As6Ba7RhS18 (No. 148) / ML-r2SCAN (remark: without LO-TO splitting) / highest zone-center phonon 404 cm⁻¹
K4(H2P2O7)2·H2O (No. 15), Ba substitutional on K, at the allowed chemical potentials that minimize its formation energy / ML-r2SCAN with HSE06 band edges (remark: further charges may be stable) / formation energy with Fermi level in mid gap 0.85 eV
NZn2Zr3 (No. 213) / ML-r2SCAN / formation energy -0.83 eV per atom
KCaNi4P4 (P4/mmm), (101) surface / ML-r2SCAN / work function 4.08 eV
Cu2NiO3 (No. 12) / ML-HSE06 / estimated band gap 2.78 eV
In0.625Al0.25Ga0.125As–Al0.1875In0.8125As heterointerface (substrate: In0.375Ga0.625As(001)) / ML-HSE06 + spin-orbit coupling (remark: this method failed a lab check) / electron barrier from the first layer into the second -0.11 eV
Cr4Ga3Hf(21-31) (No. 146) / ML-RPBE / adsorption energy of OH by RPBE -1.40 eV
AlSb–Hg0.4375Cd0.1875Mg0.375Se heterointerface (substrate: GaSb(001)) / ML-HSE06 + spin-orbit coupling (remark: this method failed a lab check) / electron barrier from the first layer into the second -1.31 eV
BInLa3 (No. 221) / ML-r2SCAN / formation energy -0.26 eV per atom
Rh5SiTa (No. 123) / ML-r2SCAN / bulk modulus 258 GPa
As2Mg (No. 98), Si substitutional on As, at the allowed chemical potentials that minimize its formation energy / ML-r2SCAN with HSE06 band edges (remark: further charges may be stable) / formation energy with Fermi level in mid gap 1.84 eV
GaLu3O11PbPt2(010) (No. 2) / ML-r2SCAN / ionization energy 5.15 eV
La2SeO6 (P21/c), F on Se's site / ML-DD-RSH-CAM (remark: further charges may be stable) / transition level above valence band (+1/0) 2.58 eV
NbS2 contact to ML MoSSe (S side down) / ML-r2SCAN+rVV10 with HSE06 band edges (remark: this method failed a lab check) / electron barrier 1.55 eV
cubic SrO(100)/cubic Nb3Ge(100) / ML-r2SCAN+rVV10 (remark: this method failed a lab check) / work of separation 1.51 J/m²
HfSi contact to CdSe(10-10) / ML-r2SCAN with HSE06 band edges (remark: this method failed a lab check) / electron barrier -0.16 eV
CuPd(110)/spinel-type MgGa2O4(001) interface / ML-r2SCAN+rVV10 with HSE06 band edges / electron barrier 1.87 eV
Fe3I4Te (No. 198) / ML-r2SCAN+U / electron effective mass 7.7 electron masses
AlCu2KO4 (No. 121) / ML-r2SCAN / electron effective mass 2.40 electron masses
trigonal ZrS2(0001) with an orthorhombic Co2Si(100) overlayer / ML-r2SCAN+rVV10 with HSE06 band edges (remark: this method failed a lab check) / electron barrier 0.26 eV
InNbO4 (No. 12), O vacancy (V(O)) diffusion, ion charge: -2, path: the easiest / ML-HSE06 on a learned potential's paths / migration barrier 0.66 eV
Be2P2Sr (No. 164) / ML-HSE06 / electronic permittivity 8.2
AtO8RbS2 (No. 12) / ML-PBEsol+U / electronic permittivity 2.98
Y in Cu at 550 K / ML-r2SCAN / free energy of segregation to grain boundaries -1.45 eV